Estimates, from a fitted model

# ML-estimated band gap [eV]; ML-estimated melting point [K]; ML-estimated Debye temperature Θ_D [K]; ML-estimated compression modulus [GPa]; ML-estimated enthalpy of formation [eV per atom]
Pr0.97Nd0.03In3S6: 1.13, 1352, 269, 68, -1.16
PdI3Br5: 1.39, 365, 106, 10, -0.19
O6Te2W: 3.06, 1079, 272, 47, -1.49
HfSr2O4 (Pbam, no. 55): 5.50, 2543, 425, 120, -3.53
TlC3Br0.01N2.99O (C2/c, no. 15): 3.91, 483, 168, 15, 0.13
Mn2TeSe0.8S0.2: 2.05, 1373, 194, 43, -0.67
Al0.55Ga0.45Sb0.44As0.56 (F-43m, no. 216): 1.42, 1243, 318, 66, -0.38
Rb3InSe3 (P21/c, no. 14): 2.60, 993, 144, 17, -1.23
CrH9Br0.9Cl2.1N3: 2.68, 588, 300, 20, -0.63
FeBr1.5Cl1.5: 2.07, 581, 164, 16, -0.88
GeNb2O6: 2.24, 1547, 455, 130, -2.53
NiS1.6Se0.4: 0.34, 1143, 383, 90, -0.42
SrTiH2O4: 3.74, 1176, 451, 76, -2.49
In0.95Cs0.05Bi2S4Cl: 1.54, 1066, 205, 39, -0.61
Eu2ZnSi2Se6O: 2.26, 1287, 222, 44, -1.51
K0.9Rb0.1NdGeS4 (P21, no. 4): 3.17, 1266, 222, 26, -1.48
Hg3AsSe3.98BrO0.02: 2.12, 763, 137, 28, -0.29
Cs2Sn(AsSe3)2: 1.48, 774, 146, 17, -0.65
NaAl2Te3F: 2.47, 985, 184, 24, -1.26
BiI0.09Br0.91: 0.31, 603, 108, 19, -0.49
Sr2GaCuO4F: 2.49, 1716, 415, 110, -2.61
Ba8Zr2Te13: 0.83, 1607, 165, 31, -1.68
Rb3Ta2AgS12: 2.04, 949, 173, 18, -0.91
CuS1.76SbPbSe1.24: 1.04, 854, 196, 36, -0.36
Na0.92Bi0.08F: 5.61, 1034, 398, 44, -2.76
SrC0.96N0.04O3: 5.76, 1299, 403, 60, -2.51
Ca2MgP2: 2.07, 1646, 415, 53, -1.21
Pd0.75Pt0.25Se2: 0.60, 1036, 212, 51, -0.31
LaFeSO6: 2.91, 1370, 411, 90, -2.36
Ba3CrN4: 1.37, 1552, 256, 65, -0.98
Sr2Sb2Te3O2: 1.09, 1133, 193, 36, -1.48
C9H6Lu0.97In0.03O7: 3.67, 680, 293, 20, -0.80